Estimates for ideal, clean interfaces

- YP(100) (Fm-3m) covered by Ni3S2(10-11) (R32): ML-estimated r2SCAN+rVV10 work of separation 1.75 J/m²
- I4/mmm Pt2Si(100) on P63/mmc Nb2AlC(0001): ML-estimated r2SCAN+rVV10 work of separation 4.59 J/m²
- Mo2C(101) (Pbcn) covered by Ag3Sn(001) (Pmmn): ML-estimated r2SCAN+rVV10 work of separation 2.62 J/m²
- Ca(001) coating on TiAl-terminated Ti3AlC(111) (antiperovskite structure): ML-estimated r2SCAN+rVV10 (remark: this method has passed no lab check, and failed one on pairs that react) work of separation 1.81 J/m²
- BN(0001) (P6_3/mmc) covered by CaCN2(11-20) (R-3m): ML-estimated r2SCAN+rVV10 work of separation 0.35 J/m²
- Pm-3m NdZn(110) on R-3c NaNO3(11-20): ML-estimated r2SCAN+rVV10 (remark: this method failed a lab check: work of separation) work of separation 1.41 J/m²
- Bi2Ru2O7(111) (Fd-3m) covered by CoSn2(100) (I4/mcm): ML-estimated r2SCAN+rVV10 work of separation 1.33 J/m²
- Cu3Au(111) coating on ZrO2(001) (tetragonal zirconia structure): ML-estimated r2SCAN+rVV10 (remark: this method failed a lab check: a work of adhesion's change between two substrates) work of separation 0.83 J/m²